According to ML-r2SCAN+rVV10, tetragonal PbClF(001) on a TiO2(101) (I41/amd) substrate (remark: this method failed a lab check) has a work of separation of 0.39 J/m².